Approximate values from a learned model for real and hypothetical materials.

With ML-DD-RSH-CAM, we obtain for Cl on O's site in La2O3 in P-3m1 (remark: further charges may be stable) an ε(0/-) − Ev of 5.88 eV. With ML-r²SCAN, we obtain for orthorhombic Ca2ThH8 in Immm, No. 71 a CBM effective mass of 0.92 mₑ. With ML-HSE06 + spin-orbit coupling, we obtain for the MgS1−xSex (x = 0.625)/Al0.6875Ga0.3125As0.25Sb0.75 interface on ZnTe(001) (remark: this method failed a lab check) a valence-band offset (MgS0.375Se0.625 minus Al0.6875Ga0.3125As0.25Sb0.75) of -2.14 eV. With ML-r²SCAN, we obtain for the Mo2B/CdTe(110) interface a specific interface energy γi of 1.78 J m⁻². Calculations on tetragonal K2Ni(CN)2 in P42/mnm, No. 136 with ML-r²SCAN+rVV10 yield a bulk modulus of 33.1 GPa. Calculations on monoclinic LuFeBC(110) surface in Pm, No. 6 with ML-r²SCAN yield a surface energy of 1.92 J m⁻². With ML-r²SCAN, we obtain for the point defect V_Ge^{0} in monoclinic ordered Ge0.5Si0.5S2 in P21/c, No. 14 (at the Ge-rich extreme) an E_form of 2.72 eV. Calculations on orthorhombic BaVO3Cl in Pnma, No. 62 with ML-r²SCAN yield a CBM effective mass of 3.3 mₑ. Calculations on the GaAs1−xSbx (x = 0.875)/CdSe interface on InAs(001) with ML-HSE06 + spin-orbit coupling (remark: this method failed a lab check) yield a valence-band offset (GaAs0.125Sb0.875 minus CdSe) of 1.39 eV. Calculations on the RuB2/BeTe(110) interface with ML-r²SCAN yield a specific interface energy γi of 1.66 J m⁻². Calculations on Cs3Nd6V6Ga8H9O42 in P21/c with ML-r²SCAN yield a CBM effective mass of 12.4 mₑ. Calculations on trigonal SrCoTiO6 in P312, No. 149 with ML-r²SCAN+U yield a CBM effective mass of 8.1 mₑ. Calculations on rhombohedral LaPdAu2Zn2 in R3m, No. 160 with ML-r²SCAN yield a plasma frequency of 5.03 eV. Calculations on a Zr3AlN(001) (Cmcm) contact on CeO2(111) (Fm-3m) with ML-r²SCAN+rVV10 with HSE06 band edges (remark: this method failed a lab check) yield an electron injection barrier of 0.71 eV. With ML-r²SCAN, we obtain for ScTiAg4 in F-43m a heat of formation of 0.01 eV atom⁻¹. With ML-r²SCAN, we obtain for orthorhombic ZnZrO3(010) surface in Pca21, No. 29 a surface energy of 1.30 J m⁻². With ML-r²SCAN, we obtain for monoclinic K2Ru(CO3)2 in C2/m, No. 12 a CBM effective mass of 2.23 mₑ. With ML-r²SCAN+rVV10, we obtain for the interface between CoAl(110) and ZnAl2O4(001) (remark: this method failed a lab check) a work of separation W_sep of 0.99 J m⁻². Calculations on Cu3Au(100) (Pm-3m) with a TaAs(001) (I41md) overlayer with ML-r²SCAN+rVV10 (remark: this method failed a lab check) yield a work of separation W_sep of 4.18 J m⁻². With ML-r²SCAN+rVV10, we obtain for monoclinic ordered Cs0.25Rb0.25Li0.5Br in P2/m, No. 10 a CBM effective mass of 0.39 mₑ. With ML-r²SCAN, we obtain for tetragonal MgV2Ru3 in P4/mmm, No. 123 a heat of formation of -0.33 eV atom⁻¹. With ML-r²SCAN, we obtain for monoclinic Rb2HVTe4·2H2O in P21/c, No. 14 an effective mass (holes) of 1.57 mₑ. With ML-r²SCAN+rVV10, we obtain for Rb2CuCl4 in P4/mmm a CBM effective mass of 13.7 mₑ. With ML-r²SCAN+rVV10, we obtain for Rb2MnS2 in Ibam (at 300 K) a lattice contribution to thermal conductivity in the isotopically pure limit of 1.39 W/m·K.